Estimates from a network trained on simulations (not calculations).

Task: estimate the ML-r²SCAN result for YCoPt11 [C2/m].
Answer: reflectance at 450 nm 61.3 %

Task: estimate the ML-r²SCAN result for hexagonal Ga3Sr [P63/mmc].
Answer: reflectance at 450 nm 56.7 %

Q: What does ML-r²SCAN give for tetragonal Co5FeZr4 [P4/mmm]?
A: The reflectance at 450 nm is 51.5 %.

Q: What does ML-r²SCAN give for Zr8ZnInPd2 [R-3m]?
A: The reflectance at 450 nm is 55.0 %.

Q: What does ML-r²SCAN give for cubic AlZnPdZr [F-43m]?
A: The reflectance at 450 nm is 41.6 %.

Q: What does ML-r²SCAN give for orthorhombic IrPdY [Cmcm]?
A: The reflectance at 450 nm is 53.7 %.

Q: What does ML-r²SCAN give for hexagonal Rh4FeB [P6/mmm]?
A: The reflectance at 450 nm is 64.7 %.

Task: estimate the ML-r²SCAN result for Sc6TaFe2 [Pm].
Answer: reflectance at 450 nm 52.6 %

Task: estimate the ML-r²SCAN result for monoclinic AlPtLa [C2/m].
Answer: reflectance at 450 nm 45.7 %

Q: What does ML-r²SCAN give for tetragonal Pd3Co2CaBa6N3 [P4/mmm]?
A: The reflectance at 450 nm is 39.4 %.

Q: What does ML-r²SCAN give for orthorhombic FCo2Sn10 [Fmmm]?
A: The reflectance at 450 nm is 64.8 %.

Task: estimate the ML-r²SCAN result for BaVIn7SiC [Cm].
Answer: reflectance at 450 nm 63.8 %